About these data: all values are estimated by a machine-learned model of the named method and are neither calculated nor measured. Some random noise has been added.

In the case of the Tiᵢ–Si_P center in gallium phosphide, the binding energy (isolated defects minus complex) for neutral pair from neutral constituents from ML-estimated HSE06 hybrid DFT is 2.38 eV.
ML-estimated HSE06 hybrid DFT predicts the binding energy (positive if they attract) (between neutral defects) for the sodium–oxygen complex (Na$_{\mathrm{i}}$–O$_{\mathrm{i}}$) in anatase titanium dioxide (I4$_1$/amd) to be 1.5 eV.
Estimated binding energy Eb (energy released on pairing) for neutral pair from neutral constituents for an Ag dopant on a N site adjacent to a N vacancy in orthorhombic Si₂N₂O (#36) (ML-estimated HSE06 hybrid DFT): 2.2 eV.
Method: ML-estimated HSE06 hybrid DFT; property: binding energy (positive if they attract) (between neutral defects); structure: a Si atom occupying a W lattice site complexed with the Li interstitial in 2H-tungsten disulfide (P6_3/mmc); value: 1.0 eV.
Method: ML-estimated HSE06 hybrid DFT; property: complex binding energy (neutral defects, energy released on pairing); structure: the H-Mn pair (H_i–Mn_i) in C-type yttria; value: 1.7 eV.
The ML-estimated HSE06 hybrid DFT binding energy E_b (> 0 is attractive) for neutral defects for the chromium-arsenic pair (Crᵢ–As_{S}) in 2H-MoS₂ is 1.5 eV.
Within the ML-estimated HSE06 hybrid DFT approximation, the binding energy Eb for neutral pair from neutral constituents (energy released on pairing) for the complex formed by interstitial Co and interstitial Li in h-boron nitride (P63/mmc, no. 194) takes the value 2.0 eV.
Modelling the (Fe_La + C_i) complex in rhombohedral lanthanum aluminum oxide (R-3c) with ML-estimated HSE06 hybrid DFT, one finds that the binding energy (positive if they attract) (between neutral defects) is 4.1 eV.
Entry for a defect pair of Nb in an interstitial position and vanadium in an interstitial position in tetragonal germanium(IV) oxide: ML-estimated HSE06 hybrid DFT binding energy (positive if they attract) (between neutral defects) = about 0.81 eV.
